- spinel Sc₂ZnS₄: ML-r²SCAN+rVV10 Young's modulus E 98 GPa
- TmNiIn4 in Cmcm: ML-r²SCAN single-crystal elastic constant C44 32.4 GPa
- Pt₃Nb in Pm3̄m, No. 221: ML-r²SCAN phonon free energy F_ph(100 K) 16.0 meV per atom
- Sn₃Ag₂Ca₂ in Cmcm, No. 63: ML-r²SCAN DOS(E_F) 0.330 per eV per atom
- Sn₂GaAu₉ in Pmmm, No. 47: ML-r²SCAN cohesive energy including spin-orbit coupling 3.40 eV/atom
- NpBiRbS₄ in Imma, No. 74: ML-r²SCAN+rVV10 shifted to the HSE06 gap direct optical absorption onset E_onset at 1 μm⁻¹ 2.64 eV
- Bi₂BaO₄ in C2/m, No. 12: ML-r²SCAN+rVV10 transverse elastic wave velocity v_t 1.56 km s⁻¹
- Rh₃CoSr in Pm3̄m, No. 221: ML-r²SCAN imaginary dielectric function ε_2 (interband only) at 0.75 eV 55
- C₁₉H₂₀INO₃ in P1̄, No. 2: ML-r²SCAN+rVV10 predicted direct band gap deformation potential ∂E_g,dir/∂ln V 0.94 eV
- Ga₂Ba₄CsB₈O₁₈Br₃ in P4₂nm, No. 102: ML-r²SCAN shifted to the HSE06 gap direct optical absorption onset E_onset at 10 μm⁻¹ 6.61 eV
- Ca₂OTe in I4̄2d, No. 122: ML-HSE below-gap reflectance 0.134
- La2Sc2Si4Se7S7 in P1: ML-HSE predicted minimum direct band gap 2.82 eV
- Y4Pd2Zn5 in P2/m: ML-r²SCAN Q_LSP (−ε′/ε″) at 633 nm 0.77
- Sn₂V₇YP₂ in I4/mmm, No. 139: ML-r²SCAN imaginary dielectric function ε_2 (interband only) at 0.75 eV 34.9
- Mo₂Pd₂SrC in I4/mmm, No. 139: ML-r²SCAN volume-normalised absorption cross-section of a small spherical particle in water over 400–700 nm 14.4 μm²/μm³
- Al₅Li₃Na₂As₁₀ in Pca2₁, No. 29, antisite aluminum on the lithium sublattice: ML-r²SCAN+rVV10 with HSE06 band edges (remark: further charges may be stable) donor ionization energy (+/0) 0.48 eV